Cs2Gd2As2Se9 is associated with an ML-estimated melting point T_m of 1000 K.
entry: Cs3SmCl6 (cesium samarium chloride) | ML-estimated fusion temperature | 1100 K